Rough figures, taken from calculations and perturbed at random

Within approximate HSE06, Lu replacing a Hf atom next to a Si atom occupying a Hf site in monoclinic HfO2 is found to have a 0/-1 thermodynamic level (from VBM) of 0.72 eV.

A La_Zr substitution beside a C atom occupying an O site in HfZrO4 [Pc] (an ordered alloy) was studied in approximate HSE06, where its transition level for +1/0 relative to the VBM equals 3.38 eV.